Neural-network predictions for known or invented materials (not first-principles results).

ML-r²SCAN run on Sr3Nb electrode on a-SiO2 (remark: a learned potential made the glass) finished: work of separation with slabs frozen at the interface geometry = 2.99 J/m²